Estimates from a network trained on simulations (not calculations):

With ML-r2SCAN with HSE06 band edges, we obtain for AlGaN2(10-10) contacted by Nb3Ir (remark: this method failed a lab check) an n-type Schottky barrier height of 1.73 eV.
With ML-r2SCAN, we obtain for BiHf2Ir2RhSb2Ti (I-4m2, no. 119) a G-modulus of 68 GPa.
With ML-r2SCAN+rVV10, we obtain for AlMoNbO6 (Cmmm, no. 65) (remark: without LO-TO splitting) a highest phonon wavenumber at q = 0 (without LO–TO splitting) of 830 1/cm.
With ML-r2SCAN with hybrid band edges, after melting in r2SCAN, we obtain for an a-AlO0.91N0.39 gate dielectric on Ge (remark: this method failed a lab check) a conduction-edge offset (Al1O0.91N0.39 relative to Ge) of 2.26 eV.
With ML-PBEsol, we obtain for Ca4CoPSb4Sr (P4/nmm, no. 129) an electron-phonon resistivity at 300 K of 39.7 uOhm cm.
With ML-HSE06, we obtain for Br6Cu2Tc (P-3, no. 147) an estimated bandgap of 1.60 eV.
Calculations on Ag3NaTe8Y4 (Ima2, no. 46) with ML-HSE06 yield an estimated bandgap of 1.34 eV.
Calculations on the (10-10) surface of GaN (P63mc, no. 186) with ML-r2SCAN+rVV10 yield an ionization energy of 5.85 eV.
With ML-r2SCAN with HSE06 band edges, we obtain for V_As in As4Si3 (P-43m, no. 215) (remark: further charges may be stable) an E(−1/0) - E_VBM of 0.46 eV.
With ML-HSE06, we obtain for N_Te in SeTeZn2 (P3m1, no. 156) (remark: further charges may be stable) an E(−1/0) - E_VBM of 0.06 eV.
With ML-r2SCAN+rVV10 with HSE06 band edges, we obtain for C_P in Ca3P14 (P21/c, no. 14) (under the most favorable growth conditions for the defect) (remark: further charges may be stable) a defect formation enthalpy with the Fermi energy at midgap of 2.05 eV.
Calculations on Ta solute in Au at 850 K with ML-r2SCAN yield an intergranular segregation free energy of -0.15 eV.